A fitted model's guesses for known or invented materials (not simulated directly).

We ran ML-r2SCAN on Zr2GaSi6Se3 in P4/mmm (remark: without LO-TO splitting) and found that its top zone-centre optical mode is 436 1/cm.
We ran ML-r2SCAN+rVV10 on Bi2HgSe2S2 in #166 (remark: without LO-TO splitting) and found that its top zone-centre optical mode is 260 1/cm.
When SrSc2InTe2Se3 in #2 is calculated with ML-r2SCAN+rVV10 (remark: without LO-TO splitting), the top zone-centre optical mode is 251 1/cm.
We ran ML-r2SCAN on Ra2Pt3O8 in #166 (remark: without LO-TO splitting) and found that its top zone-centre optical mode is 604 1/cm.